| Compound | Symmetry | Method | Formation energy [eV atom⁻¹] |
|---|---|---|---|
| orthorhombic HgBa2F6 | Immm | ML-r2SCAN+rVV10 | -3.4 |